These calculated values have been blurred a little, so none is exact

- HfO2, F(O) diffusing via V(O) in charge state +1, polar orthorhombic: approximate r2SCAN (remark: At the highest saddle the closed shell isn't the lowest electronic state; If the spin changes on the way, to 2 unpaired electrons, the barrier in r2SCAN could be as low as 2.42 eV; If the spin changes on the way, to 2 unpaired electrons, the barrier in HSE06 could be as low as 2.57 eV; In r2SCAN, in the smaller cell, this record's own spin lies at only 1.73 eV at the highest saddle of the path with 2 unpaired electrons) kinetic barrier to long-range diffusion (along [0 0 1]) 2.54 eV
- zinc-blende ZnSe, Ar(i) in the 0 charge state: approximate HSE06 hopping barrier for long-range diffusion (in all three dimensions) 0.58 eV
- ZnO [P63mc], interstitial F carrying total charge -1, wurtzite: approximate r2SCAN migration energy (within the (0 0 1) plane) 0.71 eV
- Co [P63/mmc], Pt substituting Co and migrating via a Co vacancy, hcp: approximate r2SCAN migration barrier (in all three dimensions) 1.28 eV
- Si, Zn on interstitial sites [+2], diamond-cubic: approximate HSE06 activation energy for migration (in all three dimensions) 0.43 eV
- MgO, interstitially diffusing S in charge state +2, rock-salt: approximate HSE06 migration barrier (within the (1 1 1) plane) 0.77 eV
- SnO2, Co(i) with charge +2, rutile, unpaired electrons: 3: approximate r2SCAN migration barrier (along [0 0 1]) 0.07 eV
- wurtzite BeO, interstitially diffusing Au in charge state +1: approximate r2SCAN hopping barrier for long-range diffusion (within the (0 0 1) plane) 1.5 eV
- HfSiO4, interstitial Al in charge state +3, zircon-type: approximate HSE06 rate-limiting migration barrier (along [0 0 1]) 0.59 eV
- hexagonal La2O3, In interstitial [+1]: approximate HSE06 migration enthalpy (within the (0 0 1) plane) 0.86 eV
- zinc-blende InP, +3 state of Al atom at an interstitial site: approximate r2SCAN migration barrier (in all three dimensions) 1.79 eV
- WS2 [P63/mmc], interstitial Br atom [+1], bulk 2H: approximate HSE06 hopping barrier for long-range diffusion (within the (0 0 1) plane) 0.62 eV